Estimates for ideal, clean interfaces

At the estimated r2SCAN+rVV10 level, I-4m2 KGa3(112) on P3121 BaZnO2(01-12) shows a work of separation W_sep of 0.86 J m-2. At the estimated r2SCAN+rVV10 level, orthorhombic CdP2 (100) on a perovskite KTaO3 (110) substrate shows a work of separation W_sep of 0.86 J m-2. At the estimated r2SCAN+rVV10 level, R-3m PtCoO2(01-12) on P-3m1 HfTe2(0001) shows a work of separation W_sep of 0.61 J m-2. According to estimated r2SCAN+rVV10, Pbcn Mo2C(010) on P6/mmm HfB2(0001) has a work of separation W_sep of 5.24 J m-2.